Estimated by a model fitted to DFT

C(0001) (P6_3/mmc)/Nb6C5(11-1) (C2/m) interface; surrogate r²SCAN+rVV10; work of separation: 1.2 J m-2
Pt(110) (Fm-3m)/RbErS2(0001) (R-3m) interface; surrogate r²SCAN+rVV10 (remark: this method failed a lab check: work of separation); work of separation: 0.6 J m-2
Fm-3m ErAs(100) on R-3m Ba2PCl(10-14); surrogate r²SCAN+rVV10 (remark: this method failed a lab check: work of separation); work of separation: 0.7 J m-2
PbS(111) (Fm-3m)/MgF2(101) (P4_2/mnm) interface; surrogate r²SCAN+rVV10; work of separation: 0.2 J m-2
Sr2NI(10-11) (R-3m)/Al2O3(11-23) (R-3c) interface; surrogate r²SCAN+rVV10; work of separation: 1 J m-2
Ni(001)/WSi2(110) stack; surrogate r²SCAN+rVV10 (remark: this method has passed no lab check, and failed one on pairs that react); work of separation: 4.7 J m-2
P-3m1 MgI2(0001) on Fm-3m TbN(100); surrogate r²SCAN+rVV10; work of separation: 0.3 J m-2
CoSi2(111) (Fm-3m)/YZn(111) (Pm-3m) interface; surrogate r²SCAN+rVV10; work of separation: 2.9 J m-2
Ti2AlC(0001) (P6_3/mmc)/SrF2(111) (Fm-3m) interface; surrogate r²SCAN+rVV10 (remark: this method failed a lab check: work of separation); work of separation: 0.9 J m-2
PtCoO2(0001) (R-3m)/TaNi2(001) (I4/mmm) interface; surrogate r²SCAN+rVV10; work of separation: 5.8 J m-2
Y5Ge3(10-10) (P6_3/mcm)/La4O4Se3(100) (Amm2) interface; surrogate r²SCAN+rVV10 (remark: this method failed a lab check: work of separation); work of separation: 1.9 J m-2
Pa-3 PdAs2(100) on Imm2 Cu2GeTe3(010); surrogate r²SCAN+rVV10; work of separation: 0.8 J m-2
InOF(011) (Fddd)/ZrGeO4(112) (I4_1/a) interface; surrogate r²SCAN+rVV10; work of separation: 1.8 J m-2
Cmcm YGe(010) on I-42m Cu2CdGeTe4(110); surrogate r²SCAN+rVV10 (remark: this method failed a lab check: work of separation); work of separation: 1.7 J m-2
HfO2(011) (Pbca)/Fe2O3(01-12) (R-3c) interface; surrogate r²SCAN+rVV10; work of separation: 2 J m-2
V3B2(100) (P4/mbm)/ZnS(110) (F-43m) interface; surrogate r²SCAN+rVV10 (remark: this method failed a lab check: work of separation); work of separation: 2.3 J m-2
BaZrN2(001) (P4/nmm)/BiSe2(100) (C2/m) interface; surrogate r²SCAN+rVV10; work of separation: 1 J m-2
Ta2B(211) (I4/mcm)/NiSb(10-11) (P6_3/mmc) interface; surrogate r²SCAN+rVV10; work of separation: 3.6 J m-2
TaN(10-10) (P-6m2)/YPd3(100) (Pm-3m) interface; surrogate r²SCAN+rVV10; work of separation: 2.8 J m-2
HfTe3(001) (P2_1/m)/Lu(10-10) (P6_3/mmc) interface; surrogate r²SCAN+rVV10; work of separation: 2.2 J m-2
BeTe(111)B (F-43m)/Ge(111) (Fd-3m) interface; surrogate r²SCAN+rVV10; work of separation: 0.7 J m-2
HfSi(210) (Pnma)/ThNi2(10-11) (P6/mmm) interface; surrogate r²SCAN+rVV10; work of separation: 2.9 J m-2
ZrRu(100) (Pm-3m)/BaTiF6(11-20) (R-3m) interface; surrogate r²SCAN+rVV10 (remark: this method failed a lab check: work of separation); work of separation: 1.6 J m-2
P4/mcc TaTe4(100) on P42/mnm MnF2(110); surrogate r²SCAN+rVV10 (remark: this method failed a lab check: work of separation); work of separation: 0.4 J m-2